# ML estimates for materials that may not exist

## ScNi2Ga/AlN(10-10) stack
ML-r²SCAN results
interfacial energy: 1.30 J/m^2